Machine-learning estimates

When orthorhombic Tl7Ba2PS4 (Pmmn, #59) (at 300 K) is calculated with ML-r2SCAN+rVV10, the lattice component of thermal diffusivity is 0.383 mm²/s.

We ran ML-DFT-r2SCAN on monoclinic Au3Pd2Bi6Sn6Fe21 (Cm, #8) and found that its predicted E_g (with SOC) is 0.00 eV.

When trigonal SnTeS (P3m1, #156) is calculated with ML-r2SCAN+rVV10 and r2SCAN, the square of the largest thickness-shear coupling factor k is 4.7 %.

When orthorhombic ZnNa2OF2 (Cmc21, #36) is calculated with ML-r2SCAN and r2SCAN+rVV10, the n is 1.527.

We ran ML-r2SCAN+rVV10 and r2SCAN on monoclinic GaAg23BAs7S32 (Cm, #8) and found that its highest piezoelectric harvester figure of merit is 1.59 GPa.

When rhombohedral Ta2Ca3Na2O9 (R32, #155) is calculated with ML-DFT-HSE06, the birefringence Δn is 0.054.

When monoclinic Zn3Au8 (C2/m, #12) is calculated with ML-DFT-r2SCAN, the interband contribution to ε_2 at 5 eV is 4.60.

We ran ML-DFT-r2SCAN on tetragonal Al3Mn4V (P4/mmm, #123) and found that its maximum local spin magnetic moment μ_spin within a sphere is 3.37 Bohr magnetons.

We ran ML-r2SCAN+rVV10 on orthorhombic SnSrSe2 (Pmc21, #26) and found that its highest zone-centre LO frequency is 214 1/cm.

We ran ML-DFT-HSE06 on monoclinic K4CsH5 (C2/m, #12) and found that its predicted direct band gap with SOC is 4.05 eV.

When triclinic Li2S2O7 (P-1, #2) is calculated with ML-DFT-HSE06, the total magnetic moment per atom is 0.000 μB/atom.

When tetragonal Au36Pt3PdNi12Ga12 (P4/mmm, #123) is calculated with ML-DFT-r2SCAN, the reflectivity (450 nm) is 55.1 %.

When hexagonal RhGaO2 (P63/mmc, #194) is calculated with ML-DFT-r2SCAN, the luminous transmittance of a 10 nm thick film is 61.9 %.

When Ca4Mn6Al5InSb6 (Cc) is calculated with ML-DFT-r2SCAN, the cell volume per atom is 23.0 A^3/atom.

We ran ML-r2SCAN+rVV10 on triclinic C9H10NO12Pr (P-1, #2) (remark: 4f levels left out) and found that its predicted dE_g^dir/d ln V is 0.28 eV.

When BiMnO(PO4) (P-1) is calculated with ML-r2SCAN+U, the C66 is 31.0 GPa.

When the orthorhombic ScPO4 (011) surface (Cmcm, #63) is calculated with ML-DFT-r2SCAN, the predicted E_g(surface) is 4.01 eV.

When hexagonal PbAgTm (P-62m, #189) is calculated with ML-DFT-r2SCAN, the opaque-surface solar absorptance α_sol is 47.4 %.

We ran ML-r2SCAN+rVV10 on Ba4Sn6SbAs3 (Pmmm) and found that its luminous transmittance of a 10 nm thick film is 28.0 %.

When trigonal MnCaTeO6 (P312, #149) is calculated with ML-r2SCAN+U and HSE06, the integrated IR intensity (strongest peak) is 2775 km/mol.

We ran ML-DFT-r2SCAN on tetragonal VP3Rh4O16 (I41/amd, #141) and found that its density of states effective mass of holes is 6.4 m_e.

We ran ML-DFT-r2SCAN on FePdS2 (P-4m2) and found that its DOS at the Fermi level is 0.422 per eV per atom.

When tetragonal AgRaSeF (P4/nmm, #129) is calculated with ML-r2SCAN+rVV10 shifted to the HSE06 gap, the refractive index for 589 nm light polarised normal to the c axis is 2.48.

We ran ML-DFT-r2SCAN on Sc14WGa (P4/mmm) and found that its reflectivity (633 nm) is 55.3 %.